Estimated by a model fitted to DFT

Within ML-estimated HSE06, Re migration by the vacancy mechanism in SiC (space group P63mc) (4H, on C's site, paired with a vacancy of C, charge -1) is found to have a migration barrier of 4.11 eV.

Vacancy-assisted diffusion of substitutional Br on Si sites in Si (charge state 0) was studied in ML-estimated r²SCAN, where its migration barrier equals 1.52 eV.